Machine-learning estimates, not calculations

Calculations on arsenic on the zirconium site adjacent to scandium on the zirconium site (As_Zr–Sc_Zr) in monoclinic HfO4Zr in Pc (long-range-ordered alloy) with ML-estimated HSE yield a binding energy Eb for Fermi level at the host's own trapped hole's level (positive means attraction) of 0.1 eV.
With ML-predicted HSE, we obtain for Hf on Zr's site next to interstitial Cr in monoclinic ZrO2 in P21/c a binding energy Eb for (Hf_Zr-Cr_i)⁺³ from Hf_Zr⁰ + Cr_i⁺³ (positive means attraction) of 0.05 eV.